Estimated by a model fitted to DFT

## rhombohedral PtTe(0001) deposited on cubic NiAl(110)
ML-predicted r²SCAN+rVV10 results
ideal work of separation: 1.1 J/m2

## orthorhombic ScSi(010) deposited on cubic La(100)
ML-predicted r²SCAN+rVV10 results
ideal work of separation: 1.93 J/m2

## tetragonal TiAl₃(001) deposited on tetragonal Mo₂B(001)
ML-predicted r²SCAN+rVV10 results
ideal work of separation: 5.07 J/m2

## I41/amd HfSiO4(101) on I4/mmm Ca4As2O(001)
ML-predicted r²SCAN+rVV10 results
ideal work of separation: 1.52 J/m2

## P-4m2 InGaP2(112) [zincblende (110)] on Pm-3m Ca3BiN(110)
ML-predicted r²SCAN+rVV10 results
ideal work of separation: 0.89 J/m2

## Fm-3m DyH2(111) on Pnma GeS(100)
ML-predicted r²SCAN+rVV10 results
remark: this method failed a lab check: work of separation
ideal work of separation: 0.98 J/m2

## cubic NbIr₃(111) deposited on cubic Ge(100)
ML-predicted r²SCAN+rVV10 results
remark: this method failed a lab check: work of separation
ideal work of separation: 3.06 J/m2

## cubic KI(110) deposited on tetragonal TeO₂(110)
ML-predicted r²SCAN+rVV10 results
ideal work of separation: 0.44 J/m2

## Sc(0001)/ZrSiO₄(101)
ML-predicted r²SCAN+rVV10 results
remark: this method failed a lab check: a work of adhesion's change between two substrates
ideal work of separation: 2.16 J/m2

## I41/a SrMoO4(112) on I4/mcm Ba3SiO5(112)
ML-predicted r²SCAN+rVV10 results
ideal work of separation: 0.61 J/m2

## hexagonal Zr₂InN(0001) deposited on tetragonal RbN₃(001)
ML-predicted r²SCAN+rVV10 results
remark: this method failed a lab check: work of separation
ideal work of separation: 2.38 J/m2

## Pnma Cr3C2(100) on Pnma CaZrO3(010)
ML-predicted r²SCAN+rVV10 results
remark: this method failed a lab check: work of separation
ideal work of separation: 2.23 J/m2

## cubic NdCd(100) deposited on tetragonal Hf₃Ge(100)
ML-predicted r²SCAN+rVV10 results
ideal work of separation: 2.99 J/m2

## cubic YbIn(100) deposited on rhombohedral MoB₂(10-11)
ML-predicted r²SCAN+rVV10 results
ideal work of separation: 2.99 J/m2

## orthorhombic TiGe₂(010) deposited on trigonal MgBr₂(0001)
ML-predicted r²SCAN+rVV10 results
remark: this method failed a lab check: work of separation
ideal work of separation: 0.22 J/m2

## hexagonal NbN(10-10) deposited on rhombohedral CaPtF₆(11-20)
ML-predicted r²SCAN+rVV10 results
remark: this method failed a lab check: work of separation
ideal work of separation: 1.15 J/m2

## orthorhombic ZrGe₂(010) deposited on rhombohedral Sb₂Te₃(0001)
ML-predicted r²SCAN+rVV10 results
remark: this method failed a lab check: work of separation
ideal work of separation: 1.21 J/m2

## trigonal Ta₂C(0001) deposited on rhombohedral Sr₃V₂O₈(0001)
ML-predicted r²SCAN+rVV10 results
remark: this method failed a lab check: work of separation
ideal work of separation: 0.91 J/m2

## cubic Pt(111) deposited on monoclinic Pt₃Si(11-1)
ML-predicted r²SCAN+rVV10 results
ideal work of separation: 3.85 J/m2

## hexagonal TaB₂(10-11) deposited on rhombohedral Y₆WO₁₂(10-11)
ML-predicted r²SCAN+rVV10 results
remark: this method failed a lab check: work of separation
ideal work of separation: 1.39 J/m2

## tetragonal Ga₂AsP(100) [zincblende (110)] deposited on cubic GaP(110)
ML-predicted r²SCAN+rVV10 results
ideal work of separation: 2.11 J/m2

## cubic RuS₂(100) deposited on orthorhombic RuGa₂(001)
ML-predicted r²SCAN+rVV10 results
ideal work of separation: 1.91 J/m2

## cubic NdHg(111) deposited on rhombohedral CaCN₂(01-12)
ML-predicted r²SCAN+rVV10 results
remark: this method failed a lab check: work of separation
ideal work of separation: 0.72 J/m2

## hexagonal TiB₂(10-12) deposited on orthorhombic W₂C(101)
ML-predicted r²SCAN+rVV10 results
ideal work of separation: 4.92 J/m2